Predictions of a model fitted to DFT for known or invented materials (not first-principles results):

* ordered W<sub>0.875</sub>Mo<sub>0.125</sub>Se<sub>2</sub> [P-6m2]: ML-DFT (r2SCAN) electron effective mass 0.76 m_e
* La<sub>4</sub>Ti<sub>3</sub>Ga<sub>2</sub>O<sub>15</sub> [P4<sub>2</sub>mc]: ML-DFT (r2SCAN) electron effective mass 1.38 m_e
* BiSb3O9 [P21/m]: ML-DFT (r2SCAN) electron effective mass 0.61 m_e
* KCO<sub>3</sub> [C2/c]: ML-DFT (r2SCAN) electron effective mass 7.4 m_e
* ordered ScIn<sub>0.125</sub>Al<sub>0.875</sub>O<sub>3</sub> [Pm-3m]: ML-DFT (r2SCAN) electron effective mass 1.39 m_e
* Mg<sub>4</sub>MnCu<sub>3</sub>N<sub>5</sub> [P4<sub>1</sub>22]: ML-DFT (r2SCAN) electron effective mass 0.78 m_e
* NbCu<sub>9</sub>Te<sub>12</sub>W<sub>2</sub> [Pc]: ML-DFT (r2SCAN) electron effective mass 1.61 m_e
* RbNa<sub>2</sub>Ag<sub>3</sub>Sb<sub>2</sub> [R-3m]: ML-r2SCAN+rVV10 electron effective mass 0.221 m_e
* Ag<sub>4</sub>BeCl<sub>6</sub> [Cc]: ML-DFT (r2SCAN) electron effective mass 0.40 m_e
* Na3SmMo2O6 [C2/m]: ML-r2SCAN+U electron effective mass 0.85 m_e
* Mn<sub>9</sub>S<sub>8</sub> [P1]: ML-DFT (r2SCAN) electron effective mass 3.4 m_e
* KTl2LuF6 [I4/m]: ML-DFT (r2SCAN) electron effective mass 0.59 m_e
* CsAs<sub>3</sub>O<sub>8</sub> [P-3]: ML-DFT (r2SCAN) electron effective mass 0.53 m_e
* K<sub>4</sub>Mg<sub>3</sub>MnF<sub>12</sub> [Im-3m]: ML-r2SCAN+U electron effective mass 0.54 m_e
* ordered Ba<sub>0.5</sub>Sr<sub>0.5</sub>Zn<sub>2</sub>N<sub>2</sub> [C2/m]: ML-DFT (r2SCAN) electron effective mass 0.227 m_e
* C<sub>24</sub>H<sub>30</sub>N<sub>6</sub>O<sub>6</sub>S<sub>2</sub> [P-1]: ML-r2SCAN+rVV10 electron effective mass 7.5 m_e
* C<sub>3</sub>H<sub>14</sub>Cl<sub>5</sub>N [Cc]: ML-r2SCAN+rVV10 electron effective mass 1.22 m_e
* Cu<sub>6</sub>Si<sub>4</sub>Te<sub>7</sub>SeS<sub>3</sub> [Cmc2<sub>1</sub>]: ML-DFT (r2SCAN) electron effective mass 0.50 m_e
* BeCoAs8Se2S9 [R3m]: ML-r2SCAN+rVV10 electron effective mass 3.2 m_e
* CsCaCuBr<sub>4</sub> [P2<sub>1</sub>/m]: ML-r2SCAN+rVV10 electron effective mass 0.39 m_e
* Au<sub>2</sub>UO<sub>2</sub>(PO<sub>4</sub>)<sub>2</sub> [C2/m]: ML-DFT (r2SCAN) electron effective mass 7.7 m_e
* Dy2MnInFe3O10 [P-1]: ML-r2SCAN+U electron effective mass 3.6 m_e
* C<sub>16</sub>H<sub>32</sub>N<sub>2</sub>O<sub>9</sub> [C2]: ML-r2SCAN+rVV10 electron effective mass 7.4 m_e
* Y2ZrSnO6 [C2]: ML-DFT (r2SCAN) electron effective mass 1.15 m_e
* Sr<sub>6</sub>La<sub>2</sub>PtO<sub>13</sub> [P1]: ML-DFT (r2SCAN) electron effective mass 20.1 m_e
* K<sub>2</sub>SbH [Pnma]: ML-r2SCAN+rVV10 electron effective mass 0.38 m_e
* Lu4ZrHgB2O12 [R-3]: ML-DFT (r2SCAN) electron effective mass 0.72 m_e
* Na<sub>3</sub>Y<sub>3</sub>Mg<sub>3</sub>Zn<sub>2</sub>Mo<sub>3</sub>O<sub>20</sub> [Pc]: ML-DFT (r2SCAN) electron effective mass 3.5 m_e
* gadolinium aluminum garnet (Gd<sub>3</sub>Al<sub>5</sub>O<sub>12</sub>): ML-DFT (r2SCAN) electron effective mass 2.39 m_e
* C<sub>7</sub>H<sub>5</sub>NdO<sub>7</sub>S [P-1]: ML-r2SCAN+rVV10 electron effective mass 5.8 m_e
* CuAl<sub>3</sub>PN<sub>5</sub> [I-42m]: ML-r2SCAN+rVV10 electron effective mass 0.52 m_e
* SrZnSnSe<sub>4</sub> [Pnnm]: ML-DFT (r2SCAN) electron effective mass 0.38 m_e